compound  functional  remark  Ec − EF at the interface [eV]
Hf5Ge3 on ZnO(000-1)  ML-r2SCAN with HSE06 band edges  this method failed a lab check  0.10
MoRh3/CdZnTe2 (001)  ML-r2SCAN with HSE06 band edges  this method failed a lab check  0.97
TaPt3/CdZnTe2 (110)  ML-r2SCAN with HSE06 band edges  this method failed a lab check  0.57
VZn3/Si (111), with interfacial Zn  ML-r2SCAN with HSE06 band edges  this method failed a lab check  0.57
Pt/diamond (111)  ML-r2SCAN with HSE06 band edges  this method failed a lab check  4.34
PdCu3/H-terminated diamond (110)  ML-r2SCAN with HSE06 band edges  this method failed a lab check  4.90
ZrPt3 on Ge(111)  ML-r2SCAN with HSE06 band edges  this method failed a lab check  0.64
Pd2Ga/O-terminated diamond (001)  ML-r2SCAN with HSE06 band edges  this method failed a lab check  3.13
PtZn/Ge (110)  ML-r2SCAN with HSE06 band edges  this method failed a lab check  0.56
ZrNi2Si2/Si (111)  ML-r2SCAN with HSE06 band edges  this method failed a lab check  0.50
Sc3Si5/Ge (001)  ML-r2SCAN with HSE06 band edges  this method failed a lab check  0.19
YNi/β-Ga2O3 (010)  ML-r2SCAN with HSE06 band edges  this method failed a lab check  0.08
HfSi2/SiGe (001)  ML-r2SCAN with HSE06 band edges  this method failed a lab check  0.59
V2AlC/CdSe (0001)  ML-r2SCAN with HSE06 band edges  this method failed a lab check  -0.49
ZrNi3 on c-BN(110)  ML-r2SCAN with HSE06 band edges  this method failed a lab check  2.96
Co2Si/Si (001), with interfacial Cl  ML-r2SCAN with HSE06 band edges  this method failed a lab check  0.62
HfGe2/4H-SiC (000-1)  ML-r2SCAN with HSE06 band edges  this method failed a lab check  1.50
HfSn on Ge(110)  ML-r2SCAN with HSE06 band edges  this method failed a lab check  0.49
ZrFe2 on Ge(110)  ML-r2SCAN with HSE06 band edges  this method failed a lab check  0.46
Pt3In/InGaAs2 (001)  ML-r2SCAN with HSE06 band edges  this method failed a lab check  0.06
La3In/6H-SiC (0001)  ML-r2SCAN with HSE06 band edges  this method failed a lab check  0.86
CuS2 on SiGe(110)  ML-r2SCAN with HSE06 band edges  this method failed a lab check  0.44
RhAs/Si (001), with interfacial H  ML-r2SCAN with HSE06 band edges  this method failed a lab check  0.61
CoSn2/Ga2AsP (110)  ML-r2SCAN with HSE06 band edges  this method failed a lab check  1.14